At the ML-r²SCAN level, (Ba,In)O_x-inserted amorphous SiO₂/HfO₂ (inserted cations: 50% Ba, 50% In) (remark: a learned potential made the glass; this method failed a lab check; the HfO2 is largely crystalline) shows a threshold voltage shift of -0.909 V.
According to ML-r²SCAN, Dy₂SnS₅ (space group #55) has an isotropic average of the lattice thermal conductivity tensor at 300 K without isotopic disorder (phonon Boltzmann equation, r2SCAN meta-GGA) of 3.8 W/mK.